Approximate values: calculated results with some random noise added.

This section concerns the (Vac_O–N_O) defect complex in rutile GeO₂, whose lowest obtained energy ΔE_min at 3.82 Å defect spacing and charge +1, measured from the closest-pair configuration in approximate r²SCAN is 0.3 eV.
This section concerns Sb substituting for Si in atomic plane 2 of the interface between amorphous Ni₀.₅₀(Si,Ge)0.50 and Si₀.₅Ge₀.₅ (site 2, coordinated by 2 Ge and 2 Si, sample 1), whose electron Schottky barrier shift Δφ_Bn in approximate r2SCAN (VASP, relaxed) is -0.15 eV.
Note that the approximate r2SCAN+rVV10 separation work for Fm-3m TiN(100) on Fm-3m NdSb(100) is about 1.2 J/m2.
Within approximate r2SCAN+rVV10 with HSE06 band edges, the valence band offset E_v(MoSeTe) − E_v(LaOBr) for a vertical LaOBr/MoSeTe heterostructure of monolayers (remark: this method failed a lab check: barrier for holes) comes to about 2.79 eV.
System: B on C's site next to interstitial C in C (Fd-3m); functional: approximate HSE; (-2/-1) CTL below the CBM: about -0.40 eV.
Result for the (Hᵢ–N_Se) defect complex in ZnSe, approximate HSE level, binding energy E_b (neutral defects, positive if bound): about 4.17 eV.
For the (Vac_O–Hf_Si) defect complex in α-quartz SiO₂ (remark: Hf_Si–v_O(+2) may not be converged), approximate HSE gives the metastable (+1/+2) CTL below the CBM as about 3.9 eV.
For an interfacial In_Ge or In_Si defect in the Si₀.₅Ge₀.₅/Si(111) heterostructure (impurity sheet density 1.95×10¹⁴ cm⁻²) (remark: the alloy is an ordered stand-in), we find the approximate r²SCAN transfer energy from bulk Si to bulk Si₀.₅Ge₀.₅ to be -0.24 eV.
